# Values estimated by a neural network for possibly hypothetical materials (not first-principles results)

LiNaTiO₃ [C2/c]
functional: ML-HSE06
remark: without LO-TO splitting
top zone-centre optical mode: 817 cm⁻¹

LaPt₂As₂ [P4/nmm]
functional: ML-r2SCAN
remark: without LO-TO splitting
top zone-centre optical mode: 234 cm⁻¹

YFe₇Co₂₀Ge₆B₆ [P1]
functional: ML-r2SCAN
remark: without LO-TO splitting
top zone-centre optical mode: 596 cm⁻¹

Na₄Bi₂O₅ [Pnna]
functional: ML-r2SCAN
remark: without LO-TO splitting
top zone-centre optical mode: 636 cm⁻¹

Cu₃Mn₂O₇ [Cmc2₁]
functional: ML-r2SCAN+U
remark: without LO-TO splitting
top zone-centre optical mode: 676 cm⁻¹

Li₆Lu₂Mo₃S₁₂O₄ [Pm]
functional: ML-r2SCAN
remark: without LO-TO splitting
top zone-centre optical mode: 947 cm⁻¹

Sr2PaVS6 [P21/c]
functional: ML-HSEsol
remark: without LO-TO splitting
top zone-centre optical mode: 393 cm⁻¹

BaY₂S₄ [Cmcm]
functional: ML-r2SCAN+rVV10
remark: without LO-TO splitting
top zone-centre optical mode: 344 cm⁻¹

Ga₂Mn₃S₆ [C2/m]
functional: ML-r2SCAN
remark: without LO-TO splitting
top zone-centre optical mode: 351 cm⁻¹

Tl₃FeI₅ [Pma2]
functional: ML-r2SCAN+U+rVV10
remark: without LO-TO splitting
top zone-centre optical mode: 191 cm⁻¹

Ba₃La₃Hf₂B₃O₁₆ [P1̄]
functional: ML-r2SCAN
remark: without LO-TO splitting
top zone-centre optical mode: 1186 cm⁻¹

C₁₂H₁₃CsO₉ [P1̄]
functional: ML-r2SCAN+rVV10
remark: without LO-TO splitting
top zone-centre optical mode: 3514 cm⁻¹

TaNb₃Te₂O₁₆ [R3m]
functional: ML-r2SCAN
remark: without LO-TO splitting
top zone-centre optical mode: 974 cm⁻¹

Pa9In3SnO25 [Pm]
functional: ML-r2SCAN
remark: without LO-TO splitting
top zone-centre optical mode: 722 cm⁻¹

Ni2CdTiSe4 [Pmn21]
functional: ML-HSEsol
remark: without LO-TO splitting
top zone-centre optical mode: 343 cm⁻¹

Cs₄Zr₄GeTe₆C₃₀ [I4mm]
functional: ML-r2SCAN
remark: without LO-TO splitting
top zone-centre optical mode: 1692 cm⁻¹